Machine-learning estimates, not calculations

estimated r²SCAN+rVV10 run on Bi(0001) on top of Cu2SnS3(010) (remark: this method failed a lab check: work of separation) finished: work of interfacial separation = 0.56 J m-2
estimated r²SCAN+rVV10 run on PtCoO2(01-12) on top of TiAlN2(001) [rock salt (100)] finished: work of interfacial separation = 2.78 J m-2